Machine-learning estimates, not calculations

When a film of face-centered cubic Pd (110) on half-Heusler YNiSb (110) is calculated with ML-estimated r2SCAN+rVV10 (remark: this method failed a lab check: work of separation), the work of separation is 3.19 J/m².

We ran ML-estimated r2SCAN+rVV10 on a film of cubic Co$_{2}$MnGa (100) on tetragonal Ca$_{4}$As$_{2}$O (001) (remark: this method failed a lab check: work of separation) and found that its work of separation is 1.61 J/m².